## MgB2C2 [Cmce], Li on Mg's site
ML-DD-RSH-CAM results
remark: further charges may be stable
(0/-) defect level above the top of the valence band: 0.0 eV

## MoRbSbO$_{6}$ [P4$_{1}$], Ru on the Rb site (Ru$_{\mathrm{Rb}}$)
ML-r2SCAN with HSE06 band edges results
remark: further charges may be stable
(0/-) defect level above the top of the valence band: 3.1 eV

## ordered K$_{1.5}$Li$_{1.5}$LaS$_{3}$ [R-3], Ge on the Li site (Ge$_{\mathrm{Li}}$)
ML-r2SCAN+rVV10 with HSE06 band edges results
remark: further charges may be stable
(0/-) defect level above the top of the valence band: 2.7 eV

## Mn$_{4}$Y$_{8}$Ba$_{5}$O$_{21}$ [I4/m], O self-interstitial (O$_{\mathrm{i}}$)
ML-r2SCAN with HSE06 band edges results
remark: further charges may be stable
(0/-) defect level above the top of the valence band: 1.1 eV

## Na3AlO3 [C2/m], Zn on Al's site
ML-DD-RSH-CAM results
remark: further charges may be stable
(0/-) defect level above the top of the valence band: 3.4 eV

## PrLaO2Se [C2/m], oxygen antisite on the selenium site (O(Se))
ML-HSE06 results
remark: further charges may be stable; 4f levels left out
(0/-) defect level above the top of the valence band: 3.2 eV

## AlMgSe$_{2}$ [I-42d], Se-on-Al antisite (Se$_{\mathrm{Al}}$)
ML-HSE06 results
remark: further charges may be stable
(0/-) defect level above the top of the valence band: 1.0 eV

## SrTiO3 [P-1], interstitial O
ML-r2SCAN with HSE06 band edges results
remark: further charges may be stable
(0/-) defect level above the top of the valence band: 2.6 eV

## PoSeS [P-3m1], S-site vacancy (V$_{\mathrm{S}}$)
ML-DD-RSH-CAM results
remark: further charges may be stable
(0/-) defect level above the top of the valence band: 0.7 eV

## ReBaSbO$_{7}$ [R-3], H interstitial (H$_{\mathrm{i}}$)
ML-HSE06 results
remark: further charges may be stable
(0/-) defect level above the top of the valence band: 4.1 eV

## nowackiite (Zn$_{3}$Cu$_{6}$As$_{4}$S$_{12}$), N on the S site (N$_{\mathrm{S}}$)
ML-HSE06 results
remark: further charges may be stable
(0/-) defect level above the top of the valence band: 0.1 eV

## Cs2Se2 [Immm], V on Se's site
ML-r2SCAN+rVV10 with HSE06 band edges results
remark: further charges may be stable
(0/-) defect level above the top of the valence band: 2.1 eV

## Cd4Te3Se [Pmn21], Te vacancy
ML-HSE06 results
remark: further charges may be stable
(0/-) defect level above the top of the valence band: 1.6 eV

## K$_{2}$SeBr$_{6}$ [P4/mnc], S on the Br site (S$_{\mathrm{Br}}$)
ML-r2SCAN+rVV10 with HSE06 band edges results
remark: further charges may be stable
(0/-) defect level above the top of the valence band: 1.2 eV

## CuSrTeO$_{6}$ [P312], Sr-on-Cu antisite (Sr$_{\mathrm{Cu}}$)
ML-HSE06 results
remark: further charges may be stable
(0/-) defect level above the top of the valence band: 1.1 eV

## HgZn3Te4 [Pmn21], Bi on Hg's site
ML-r2SCAN+rVV10 with HSE06 band edges results
remark: further charges may be stable
(0/-) defect level above the top of the valence band: 1.3 eV